A fitted model's guesses for known or invented materials (not first-principles results).

compound & symmetry & functional & elastic constant C$_{33}$ [GPa] \\
\hline
Y$_{2}$Zn$_{2}$Sn & Cmmm, #65 & ML-r²SCAN & 110 \\